A fitted model's guesses for materials that may not exist:

When a dilute Hf dopant in body-centered tetragonal indium is calculated with ML-r²SCAN, the dissolution energy from the elemental solute is 0.12 eV. We ran ML-r²SCAN with HSE06 band edges on Na on the Sb site in K2NaSbSe4 [I-42m, #121] (Δμ at the growth limit of lowest defect ΔH_f) (remark: further charges may be stable) and found that its formation energy for E_F in the middle of the band gap is 2.01 eV.